two-layer TaC4O4F(H2O)2 by ML-r2SCAN+rVV10 (remark: this method failed a lab check) -> work of separation 0.377 J m⁻²
two-layer NiGeTe3 by ML-r2SCAN+rVV10 (remark: this method failed a lab check) -> work of separation 0.356 J m⁻²
bilayer CoPS3 by ML-r2SCAN+rVV10 (remark: this method failed a lab check) -> work of separation 0.294 J m⁻²
two-layer AlSe by ML-r2SCAN+rVV10 (remark: this method failed a lab check) -> work of separation 0.224 J m⁻²
two-layer CuCl2O4 by ML-r2SCAN+rVV10 (remark: this method failed a lab check) -> work of separation 0.278 J m⁻²
two-layer CrSbSe4 by ML-r2SCAN+rVV10 (remark: this method failed a lab check) -> work of separation 0.304 J m⁻²
two-layer InS by ML-r2SCAN+rVV10 (remark: this method failed a lab check) -> work of separation 0.244 J m⁻²
two-layer La2TeI2 by ML-r2SCAN+rVV10 (remark: this method failed a lab check) -> work of separation 0.206 J m⁻²
two-layer MnGa2S4 by ML-r2SCAN+rVV10 (remark: this method failed a lab check) -> work of separation 0.298 J m⁻²
two-layer ThLaTe6 by ML-r2SCAN+rVV10 (remark: this method failed a lab check) -> work of separation 0.364 J m⁻²
two-layer GeBi2Te4 by ML-r2SCAN+rVV10 (remark: this method failed a lab check) -> work of separation 0.314 J m⁻²
two-layer NiI2O8 by ML-r2SCAN+rVV10 (remark: this method failed a lab check) -> work of separation 0.502 J m⁻²